V₂Ba₃S₈ [#152] / ML-HSE06 / high-frequency relative permittivity 5.64
ZrGe2 [Cmcm], (111) surface / ML-r²SCAN / workfunction 4.18 eV
KTaP₂O₈(001) slab [#12], from the bulk band edges / ML-HSE06 / ionisation energy 6.78 eV
Cr2B3P5H12F18 [Pmmn] / ML-r2SCAN+rVV10 / hole effective mass m_p* 23.2 mₑ
Ge₀.₆₈₇₅Si₀.₃₁₂₅/Ge interface, (001) orientation, at the in-plane lattice constant of Si₀.₅₉₃₇₅Ge₀.₄₀₆₂₅ / ML-HSE06 + SOC (remark: this method failed a lab check) / ΔE_v (Si₀.₃₁₂₅Ge₀.₆₈₇₅ relative to Ge) -0.33 eV
In₀.₆₂₅Al₀.₃₇₅As₀.₆₂₅Sb₀.₃₇₅/In₀.₀₆₂₅Al₀.₉₃₇₅As₀.₄₃₇₅Sb₀.₅₆₂₅ interface, (110) orientation, at the in-plane lattice constant of InP / ML-HSE06 + SOC (remark: this method failed a lab check) / ΔE_v (In₀.₆₂₅Al₀.₃₇₅As₀.₆₂₅Sb₀.₃₇₅ relative to In₀.₀₆₂₅Al₀.₉₃₇₅As₀.₄₃₇₅Sb₀.₅₆₂₅) 0.28 eV
monolayer ZrNCl on ZrSiTe / ML-r2SCAN+rVV10 / ideal work of separation (unrelaxed) 0.22 J m-2
AlYNa₃Cl₈ [#14] / ML-r2SCAN+rVV10 / electron effective mass m* 6.0 mₑ
Al₇Ba₂(0001) slab [#166] / ML-LDA / γ_surf 0.77 J m-2
SmNaSe₂ [#166], Sb at the Se position, in the growth that favours it most / ML-r2SCAN+rVV10 with HSE06 band edges (remark: further charges may be stable) / defect formation energy at mid-gap 1.32 eV
In₂MgY₄ [#166] / ML-r²SCAN / ω_p 2.18 eV
YKCs₂As₂ [#72], at 300 K / ML-r²SCAN / isotopically pure lattice thermal conductivity 0.76 W/(m·K)
melt-quenched amorphous La₀.₅₄Si₀.₃₅Ti₀.₁₁O₁.₇₃ / ML-r²SCAN (remark: a learned potential made the glass) / energy of formation -3.43 eV/atom
YAsO₃ [#14] / ML-r²SCAN / r2SCAN electronic dielectric constant 4.05
GaP/a-Al₀.₈Ca₀.₂O₁.₄ interface / ML-r2SCAN with hybrid band edges (remark: a learned potential made the glass; this method failed a lab check) / ΔE_c (Al₀.₈Ca₀.₂O₁.₄ relative to GaP) 1.75 eV
melt-quenched amorphous Ta₀.₇₉Si₀.₁₆Ti₀.₀₅O₂.₄ / ML-r2SCAN+rVV10 (remark: a learned potential made the glass) / Young's modulus 87 GPa
Ba3Ga4O9 [P-1] / ML-r²SCAN / isotopically pure average lattice thermal conductivity at room temperature (r2SCAN, BTE) 1.79 W/(m·K)
NpCaH₂I₂BrO [#9] / ML-r2SCAN+rVV10 / hole effective mass m_p* 19.8 mₑ
MnAgBaSe₃ [#11] / ML-r²SCAN / bulk modulus K 43.5 GPa
melt-quenched amorphous Si₀.₅₈Y₀.₁₈Mg₀.₁₄B₀.₁O₁.₇₂ / ML-r2SCAN with HSE06's shift (remark: a learned potential made the glass; this method failed a lab check) / estimated optical band gap (Tauc) 6.60 eV
Al₉Co₃Nd₂ [#63], Al and Co on each other's sites, charge: 0 / ML-r²SCAN / formation energy of a close antisite pair 1.12 eV
C₁₈H₁₈S₂F₆ [#2] / ML-r2SCAN+rVV10 / hole effective mass m_p* 6.7 mₑ
Ge11S14 [Amm2], (001) surface / ML-r2SCAN+rVV10 / γ_surf 0.16 J m-2
melt-quenched amorphous Ge₀.₃₇Si₀.₁₁S₀.₅₂ / ML-r2SCAN+D3 (remark: a learned potential made the glass) / energy of formation -0.29 eV/atom
CdS/In0.9375Ga0.0625As on GaP(001) / ML-HSE06 + SOC (remark: this method failed a lab check) / ΔE_c (In₀.₉₃₇₅Ga₀.₀₆₂₅As relative to CdS) -0.08 eV
Pd₂MgSe₄(201̄) slab [#11] / ML-r²SCAN / γ_surf 0.41 J m-2
CoPt(001)/AlN(112̄0) interface, coincidence cell 2 / ML-r2SCAN+rVV10 with HSE06 band edges (remark: this method failed a lab check) / n-type Schottky barrier 2.96 eV
melt-quenched amorphous W₀.₄Zr₀.₂₄N₀.₃₆ / ML-r²SCAN (remark: a learned potential made the glass) / density 11.91 g/cm^3
PbGe₀.₇₅Zr₀.₂₅O₃/KNb₀.₇₅Ta₀.₂₅O₃ interface, (001) orientation, at the in-plane lattice constant of NdScO₃ / an ML model of a dielectric-dependent hybrid + SOC (remark: this method failed a lab check) / ΔE_v (PbZr₀.₂₅Ge₀.₇₅O₃ relative to KTa₀.₂₅Nb₀.₇₅O₃) 0.63 eV
Re(0001)/GdTaO₄(010) interface / ML-r2SCAN+rVV10 with HSE06 band edges (remark: this method failed a lab check; 4f levels left out) / n-type Schottky barrier 1.12 eV
In₂Cu₃Ni₃ [#47] / ML-r²SCAN / bulk modulus K 153 GPa
In0.125Ga0.875P0.9375Sb0.0625/GaAs0.1875Sb0.8125 on Si0.5Ge0.5(001) / ML-HSE06 + SOC (remark: this method failed a lab check) / ΔE_c (GaAs₀.₁₈₇₅Sb₀.₈₁₂₅ relative to In₀.₁₂₅Ga₀.₈₇₅P₀.₉₃₇₅Sb₀.₀₆₂₅) -0.04 eV